ML estimates (not simulated directly):

Task: estimate the ML-r2SCAN meta-GGA result for Ga₂RhTi₃ (space group P4₂/m).
Answer: predicted band gap 0.00 eV

Q: What does ML-r2SCAN meta-GGA give for Ag as a dilute alloying solute in fcc Pd?
A: The heat of solution from its element is -0.01 eV.

Q: What does ML-r2SCAN meta-GGA give for MgP2 (space group Pna21)?
A: The static permittivity is 8.5.

Task: estimate the ML-r²SCAN+rVV10 with HSE06 band edges result for Cm AlGa3N4(010) [wurtzite (11-20)] on R-3m RbErS2(0001) (remark: 4f levels left out).
Answer: valence offset (film less substrate) -2.88 eV

Task: estimate the ML-r2SCAN meta-GGA result for Ag₃Zn₁₆Al₂Ca (space group Cm).
Answer: shear modulus 37.4 GPa

Task: estimate the ML-r²SCAN+rVV10 result for the interface between Al(111) and Ti₂N(111) (remark: this method failed a lab check).
Answer: work of separation 2.37 J/m²

Task: estimate the ML-r²SCAN+rVV10 with HSE06 band edges result for monoclinic Bi₂Se₃O₁₀(111̄) grown on tetragonal GeO₂(100).
Answer: valence offset (film less substrate) 0.80 eV

Q: What does ML-r²SCAN+rVV10 give for a-Ag₄₉Ge₂₃As₂₈ (remark: a learned potential made the glass)?
A: The density is 7.50 g/cm³.